Compound & Space group & Theory & Predicted band gap [eV] \\
\hline
Ba$_5$Ge$_8$O$_{21}$ & #9 & ML-HSE06 & 4.88 \\
V$_2$F$_5$Cl & #1 & ML-HSE06 & 3.08 \\
Zn$_{15}$Pb$_2$Ge$_{13}$Sn$_2$Mg$_{32}$ & #81 & ML-HSE06 & 0.07 \\
Zn$_3$MgSe$_4$ & #160 & ML-HSE06 & 2.54 \\